Estimates from a network trained on simulations for real and hypothetical materials (not calculations).

According to ML-r2SCAN+rVV10 with HSE06 band edges, Im-3m Ta(100) on Aea2 Si2CN4(100) (remark: this method failed a lab check) has an electron barrier of 2.77 eV.
At the ML-r2SCAN+rVV10 with HSE06 band edges level, Pm-3m LaZn(100) on I-42m Cu2CdSiTe4(110) (remark: this method failed a lab check) shows an electron barrier of 0.40 eV.
At the ML-r2SCAN+rVV10 with HSE06 band edges level, P41212 Ti5Si4(001) on P63mc AlN(10-10) (remark: this method failed a lab check) shows an electron barrier of 2.47 eV.
At the ML-r2SCAN+rVV10 with HSE06 band edges level, the cubic iron(110)/4H silicon carbide (10-10) contact (remark: this method failed a lab check) shows an electron barrier of 1.68 eV.
According to ML-r2SCAN+rVV10 with HSE06 band edges, the orthorhombic dicobalt silicide (001)/cubic aluminum phosphide (110) contact (remark: this method failed a lab check) has an electron barrier of 0.70 eV.
According to ML-r2SCAN+rVV10 with HSE06 band edges, the orthorhombic chrome carbide (001)/rhombohedral IGZO(11-20) contact (remark: this method failed a lab check) has an electron barrier of -0.13 eV.
At the ML-r2SCAN+rVV10 with HSE06 band edges level, P4/mmm TiAl(110) on Pna21 CdP2(100) (remark: this method failed a lab check) shows an electron barrier of 0.99 eV.
According to ML-r2SCAN+rVV10 with HSE06 band edges, the tetragonal zirconium silicon selenide (001)/α-ThSiO4(110) contact, lattice match 2 (remark: this method failed a lab check) has an electron barrier of 2.92 eV.